Predictions of a model fitted to DFT for known or invented materials (not simulated directly):

| Crystal | Space group | Case | Functional | Result |
|---|---|---|---|---|
| Ca2LaN2 | P-3m1 | - | ML-r2SCAN meta-GGA | luminous transmittance T_lum for a 10 nm thin film 68 % |
| C5Al3Si2 | Cmcm | - | ML-r2SCAN meta-GGA | reflectivity for light of wavelength 650 nm 22 % |
| Rb3SrCl5 | Pnma | - | ML-r²SCAN+rVV10 and r²SCAN | maximum polar LO phonon wavenumber 233 1/cm |
| Ca₃ZnGa₂ | #65 | - | ML-r2SCAN meta-GGA | √⟨v_F²⟩ 8 ×10⁵ m/s |
| AgMg(110)/polar orthorhombic hafnia-type ZrO₂(210) | - | - | ML-r²SCAN+rVV10 | interlayer distance at the interface 1.8 Å |
| YInAuZn | #157 | - | ML-r2SCAN meta-GGA | reflectivity for light of wavelength 633 nm 58 % |
| Zn4CuSe5 | I-4m2 | (1110) surface, from the bulk band edges | ML-HSE06 hybrid DFT | CBM depth below vacuum 4.8 eV |
| FrRb₂PtO₄ | #71 | - | ML-r2SCAN meta-GGA | m_dh* 14 m_0 |